## Ti2Rh2Au (No. 127), Rh diffusion via vacancies, path: the easiest
ML-r2SCAN on a learned potential's paths results
migration energy: 1.54 eV

## Bi3Ti3HgTe2 (No. 189)
ML-DFT-r2SCAN results
bulk modulus: 57 GPa

## film of TaPd3 on Si(111)
ML-DFT-r2SCAN results
interfacial energy σ: -0.05 J m⁻²

## ScMo(0 1 0) slab (No. 65)
ML-RPBE results
hydrogen adsorption energy calculated with the RPBE functional: -0.72 eV

## Nb solute in Ir at 800 K
ML-DFT-r2SCAN results
Gibbs free energy of grain boundary segregation: -0.32 eV

## Ba5Mn3AgSn6Ir3 (No. 156)
ML-DFT-r2SCAN results
Drude plasma frequency: 2.22 eV

## amorphous silicon barium phosphorus oxynitride (Ba/(Si+Ba+P) = 0.16, P/(Si+Ba+P) = 0.04, N/(N+O) = 0.6)
ML-r2SCAN+rVV10 results
remark: a learned potential made the glass
density: 3.37 g/cm³

## amorphous silicon aluminum calcium oxynitride (Al/(Si+Al+Ca) = 0.29, Ca/(Si+Al+Ca) = 0.16, N/(N+O) = 0.5)
ML-r2SCAN with HSE06's shift results
remark: a learned potential made the glass; this method failed a lab check
estimated optical band gap Eg from the Tauc plot: 5.02 eV

## HfS2 monolayer in contact with CoSi2(111)
ML-r2SCAN+rVV10 results
work of adhesion W_adh for rigid separation: 0.40 J m⁻²

## Ba4AgHg2IrN2 (No. 156)
ML-r2SCAN+rVV10 results
Drude plasma frequency: 2.89 eV

## ordered W0.5Mo0.5O3 (No. 174)
ML-DFT-HSE06 results
estimated band gap: 3.35 eV

## LaYb3O6 (No. 63), temperature: 300
ML-DFT-r2SCAN results
isotropic average of the lattice thermal conductivity tensor at room temperature without isotopic disorder (phonon Boltzmann equation, r2SCAN meta-GGA): 6.9 W/m·K